According to ML-r²SCAN, HoZnPb (P63/mmc) has a speed of sound (longitudinal) of 3.50 km s⁻¹. At the ML-r²SCAN level, CaB2O4 (P-1) shows a speed of sound (longitudinal) of 8.26 km s⁻¹.